Formula  Space group  System  Method  Remark  Result
TlSeCl  Pnnm  at 300 K  ML-r2SCAN+rVV10  -  phonon thermal conductivity of the isotopically pure crystal 0.5 W/(m K)
AgTaO3  R-3c, rhombohedral  W substituting for Ta (W_Ta)  ML-r2SCAN with HSE06 band edges  further charges may be stable  (0/+1) donor level above the valence band 3.0 eV
Cs2Sr3Br8  C2/m, monoclinic  -  ML-r2SCAN+rVV10  -  B_0 14 GPa
Ba3ZnMnO6  R-3c, rhombohedral  -  ML-r2SCAN  -  B_0 106 GPa
L10 MnPt(110) on zinc-blende AlSb(111)A, fit 4  -  -  ML-r2SCAN+rVV10 with HSE06 band edges  this method failed a lab check  E_c − E_F at the interface 1.0 eV
Si15As16P2S15  P-3m1, trigonal  -  ML-r2SCAN+rVV10  -  shear modulus 19 GPa
HfCrGeSbO8  P2_1/m, monoclinic  -  ML-HSE06  -  high-frequency relative permittivity 4.3
Ga in the Al matrix (T = 900 K)  -  -  ML-r2SCAN  -  grain boundary segregation free energy -0.2 eV